Surrogate-model predictions

- HfZrO4 [Pc], Be on Zr's site next to a vacancy of Hf, an ordered alloy: ML-HSE06 (remark: shallow levels aren't counted) charge-state transition level (-/2-) referenced to the VBM 1.66 eV
- rhombohedral AlLaO3, C in an interstitial position complexed with B incorporated on the Al sublattice: surrogate HSE06 (remark: shallow levels aren't counted) charge-state transition level (2+/+) referenced to the VBM 2.6 eV
- Si2N2O [Cmc21], I on N's site next to Y on Si's site: estimated HSE06 (remark: shallow levels aren't counted) charge-state transition level (2+/+) referenced to the VBM 0.38 eV
- monoclinic HfO2, Ti incorporated on the Hf sublattice complexed with Be incorporated on the Hf sublattice: surrogate HSE06 (remark: shallow levels aren't counted) charge-state transition level (3-/4-) referenced to the VBM 5.64 eV
- zircon (ZrSiO4), Na in an interstitial position complexed with Sc incorporated on the Si sublattice: ML-HSE06 (remark: shallow levels aren't counted) charge-state transition level (2+/+) referenced to the VBM 0.05 eV
- low quartz (SiO2), Li in an interstitial position complexed with Cu in an interstitial position: ML-HSE06 (remark: shallow levels aren't counted) charge-state transition level (3+/2+) referenced to the VBM 0.89 eV
- zinc-blende ZnS [F-43m, No. 216], N in an interstitial position complexed with Sr incorporated on the Zn sublattice: ML-HSE06 (remark: shallow levels aren't counted) charge-state transition level (0/-) referenced to the VBM 1.42 eV
- indium gallium zinc oxide InGaZnO4 [P2/m, No. 10], As incorporated on the O sublattice complexed with Al incorporated on the Ga sublattice, ordered alloy structure: ML-predicted HSE06 (remark: shallow levels aren't counted) charge-state transition level (2+/+) referenced to the VBM 1.3 eV
- cubic BAs [F-43m], Re on B's site next to interstitial H: estimated HSE06 (remark: shallow levels aren't counted) charge-state transition level (0/-) referenced to the VBM 1.67 eV
- theta-Al2O3, Re incorporated on the Al sublattice complexed with N incorporated on the O sublattice: surrogate HSE06 (remark: shallow levels aren't counted) charge-state transition level (-/2-) referenced to the VBM 6.39 eV
- zinc-blende InP, Cl in an interstitial position complexed with an In monovacancy: surrogate HSE06 (remark: shallow levels aren't counted) charge-state transition level (0/-) referenced to the VBM 0.5 eV
- C [Fd-3m, No. 227], O in an interstitial position complexed with a substitutional Be impurity: estimated HSE06 (remark: shallow levels aren't counted) charge-state transition level (+/0) referenced to the VBM 0.79 eV
- zinc-blende SiGe, Zn incorporated on the Ge sublattice complexed with Na incorporated on the Ge sublattice, ordered alloy structure: surrogate HSE06 (remark: shallow levels aren't counted) charge-state transition level (0/-) referenced to the VBM 0.14 eV
- β-Si3N4 [P63/m, No. 176], native N interstitial complexed with Mg incorporated on the Si sublattice: ML-predicted HSE06 (remark: shallow levels aren't counted) charge-state transition level (+/0) referenced to the VBM 0.85 eV
- monoclinic ZrO2 [P21/c], Mo on Zr's site next to interstitial O: surrogate HSE06 (remark: shallow levels aren't counted) charge-state transition level (2+/0) referenced to the VBM 1.82 eV
- rutile TiO2, S incorporated on the O sublattice complexed with Nb incorporated on the Ti sublattice: ML-HSE06 (remark: shallow levels aren't counted) charge-state transition level (7+/5+) referenced to the VBM 1.1 eV
- diamond cubic Si, vanadium in an interstitial position complexed with a single vacancy: ML-HSE06 (remark: shallow levels aren't counted) charge-state transition level (0/-) referenced to the VBM 0.76 eV
- 2H-WS2 [P63/mmc, No. 194], P incorporated on the W sublattice complexed with Ga incorporated on the W sublattice: estimated HSE06 (remark: shallow levels aren't counted) charge-state transition level (-/2-) referenced to the VBM 0.57 eV
- hexagonal La2O3 [P-3m1], F on O's site next to Sn on La's site: ML-predicted HSE06 (remark: shallow levels aren't counted) charge-state transition level (0/2-) referenced to the VBM 4.66 eV
- bixbyite In2O3 [Ia-3, No. 206], N incorporated on the O sublattice complexed with Cl incorporated on the O sublattice: ML-predicted HSE06 (remark: shallow levels aren't counted) charge-state transition level (3+/2+) referenced to the VBM 1.01 eV
- w-AlN, Ti incorporated on the Al sublattice complexed with Sn incorporated on the Al sublattice: surrogate HSE06 (remark: shallow levels aren't counted) charge-state transition level (-/2-) referenced to the VBM 5.42 eV
- h-BN, O incorporated on the N sublattice complexed with In incorporated on the B sublattice: ML-predicted HSE06 (remark: shallow levels aren't counted) charge-state transition level (0/-) referenced to the VBM 3.87 eV
- HfSiO4 [I41/amd], interstitial Fe next to interstitial N: ML-estimated HSE06 (remark: shallow levels aren't counted) charge-state transition level (3-/4-) referenced to the VBM 7.23 eV
- magnesium oxide MgO [Fm-3m, No. 225], Re incorporated on the Mg sublattice complexed with Na incorporated on the Mg sublattice: estimated HSE06 (remark: shallow levels aren't counted) charge-state transition level (2+/+) referenced to the VBM 2.48 eV
- CuAu-I ordered GaInAs2 [P-4m2, No. 115], Cr in an interstitial position complexed with Mn incorporated on the Ga sublattice, ordered alloy structure: surrogate HSE06 (remark: shallow levels aren't counted) charge-state transition level (+/0) referenced to the VBM 0.18 eV
- fluorite CaF2, Zr incorporated on the Ca sublattice complexed with Zr incorporated on the Ca sublattice: ML-predicted HSE06 (remark: shallow levels aren't counted) charge-state transition level (3+/2+) referenced to the VBM 5.98 eV
- 3C-SiC, Mn in an interstitial position complexed with B incorporated on the C sublattice: surrogate HSE06 (remark: shallow levels aren't counted) charge-state transition level (+/0) referenced to the VBM 1.78 eV
- B3 AlAs, Re incorporated on the Al sublattice complexed with Cd incorporated on the Al sublattice: surrogate HSE06 (remark: shallow levels aren't counted) charge-state transition level (0/-) referenced to the VBM 1.34 eV
- beta-Ga2O3, Mg incorporated on the Ga sublattice complexed with Ca incorporated on the Ga sublattice: estimated HSE06 (remark: shallow levels aren't counted) charge-state transition level (0/-) referenced to the VBM 1.1 eV
- rutile GeO2 [P42/mnm], Ca on Ge's site next to a vacancy of Ge: surrogate HSE06 (remark: shallow levels aren't counted) charge-state transition level (2+/+) referenced to the VBM 0.07 eV
- diamond-cubic Ge [Fd-3m, No. 227], substitutional Pd impurity complexed with a substitutional In impurity: ML-estimated HSE06 (remark: shallow levels aren't counted) charge-state transition level (-/2-) referenced to the VBM 0.75 eV
- rutile SnO2 [P42/mnm, No. 136], Sc incorporated on the Sn sublattice complexed with Al incorporated on the Sn sublattice: ML-predicted HSE06 (remark: shallow levels aren't counted) charge-state transition level (0/-) referenced to the VBM 1.09 eV